Formula  Space group  System  Functional  Remark  Result
amorphous Zr–Al–Hf–O (26.9 at.% Zr, 4.4 at.% Al, 2.7 at.% Hf and 65.9 at.% O)  -  -  ML-r²SCAN+rVV10  a learned potential made the glass  dens. 5.63 g cm⁻³
Hg3IrO6  R-3  (01-12) surface  ML-r2SCAN  -  surface energy per unit area 0.47 J m⁻²
PaCs2Te3O12  C222  -  ML-r2SCAN  -  plasma energy ħω_p 1.74 eV
BeGeAsP  P-1  -  ML-r2SCAN  -  high-frequency dielectric constant 10.6